According to ML-r²SCAN, ordered Mg₁.₅Zn₄.₅Ga (space group Immm) has an interband ε2 (0.5 eV) of 132. According to ML-r²SCAN, Hf₃Mn₇InGa (space group P3m1) has a permittivity at 633 nm (ε2) of 23.8. According to ML-r²SCAN, HfFe₃Co₁₂Ir₆Pt₂ (space group P4/mmm) has a width of hyperbolic range of 0.000 eV. At the ML-r²SCAN level, Co₃In₂Sn₂ (space group Immm) shows a resistivity times mean free path along worst axis of 29.9 ×10⁻¹⁶ Ω m². According to ML-r²SCAN, CaV₃P₂ (space group C2/m) has a plasmonic quality −ε1/ε2 at 633 nm of 0.01. According to ML-r2SCAN+rVV10, ZnAlNOF₆ (space group Imma) has an elastic constant (C12) of 36 GPa. At the ML-HSE level, CaIn₂MoO₆ (space group R3) shows a reflectance below the gap of 0.124. At the ML-r2SCAN+rVV10 level, PdRhF₆ (space group C2/m) shows an elastic constant (C12) of 27 GPa. According to ML-r2SCAN+U, Ca6Sn6Mo5O27 (space group P3) has an electron mass (along c) of 7.5 m_e. At the ML-r²SCAN level, Y₂Mn₂Al₃ (space group P1) shows an elastic constant (C11) of 138 GPa. At the ML-r²SCAN level, Hf₂Cr₃Fe₇Sn₃Rh₃ (space group Cmm2) shows a reflectance (450 nm) of 52.2 %. At the ML-r2SCAN shifted to the HSE06 gap level, Be₂ZnMoN₄ (space group I4̄2m) shows a refractive index at 589 nm (across c) of 2.68. According to ML-r²SCAN, VCuGa2 (space group P4/mmm) has a permittivity at 633 nm (ε2) of 20.2. According to ML-r²SCAN, SrNi₂Au₃ (space group Cmcm) has an absorption of a small sphere in water (400 to 700 nm) of 19.6 μm²/μm³. According to ML-r2SCAN0, Mg₃₁CoO₃₂ (space group Pm3̄m) has a largest atomic moment of 2.57 μB. At the ML-r²SCAN level, YCu₂Rh₂ (space group P4/nmm) shows an elastic constant (C11) of 201 GPa. According to ML-r2SCAN shifted to the HSE06 gap, NdAs₅O₁₄ (space group P2₁/c) (remark: 4f levels left out) has a predicted onset above band gap of 0.516 eV. According to ML-r2SCAN shifted to the HSE06 gap, ZnBeSe₂ (space group Pmn2₁) has a refractive index at long wavelengths of 2.41. At the ML-r²SCAN level, Mg₂Ag₃N (space group Cmmm) shows an interband ε2 (1.5 eV) of 11.3. At the ML-r²SCAN level, Tl4CaPu3O12 (space group P42/mnm) shows a net moment of 0.203 μB/atom. At the ML-r²SCAN level, In₂Ga₄SiSb (space group Pmm2) shows a resistivity times mean free path of 16.2 ×10⁻¹⁶ Ω m². At the ML-r²SCAN level, Na₂InF₅ (space group Cmcm) shows a gap slope with pressure of 38 meV/GPa. At the ML-r²SCAN level, Nb₃VMo₈ (space group Immm) shows a reflectance (633 nm) of 60.2 %. According to ML-r2SCAN+rVV10 with HSE06 band edges, I41/a BaAu2O4(112) on P-3m1 Mg3Nb6O11(01-12) has a conduction offset (film less substrate) of 0.27 eV. At the ML-r2SCAN + spin-orbit coupling level, NaTlAl2Br8 (space group R-3) shows a conduction spin splitting of 0.0 meV. According to ML-r2SCAN+rVV10 shifted to the HSE06 gap, BeB₃H₉N₁₃O₄ (space group P1) has an onset of direct absorption at 10 per μm of 3.32 eV. According to ML-r2SCAN+U, CaZn₂O₅ (space group Cmcm) has a predicted gap slope with log volume of -0.57 eV. At the ML-r2SCAN shifted to the HSE06 gap level, Na₃TeO₃F₃ (space group R3) shows a refractive index at 589 nm (across c) of 1.58. At the ML-r²SCAN level, C₈H₃Cl₂CuNO₄ (space group P2₁/c) (T = 300 K) shows a frequency below which heat is carried (90%) of 162 cm-1. According to ML-r²SCAN, ordered Sn₀.₂₅Ge₀.₂₅Si₀.₅ (space group I4̄2d) has an electron mass (in the ab plane) of 0.271 m_e. According to ML-r2SCAN, of the electrons alone, at long wavelengths, KCl (space group P63/mmc) has a birefringence of 0.003. According to ML-r²SCAN, VCoCu (space group Cmcm) has an interband ε2 (3 eV) of 23.4.